Learned estimates of DFT results for known or invented materials:

Cu2VSe4 (P-42m, tetragonal), neutral point defect Vac_Se, Se-rich | ML-r2SCAN+rVV10 | E_form: 1.8 eV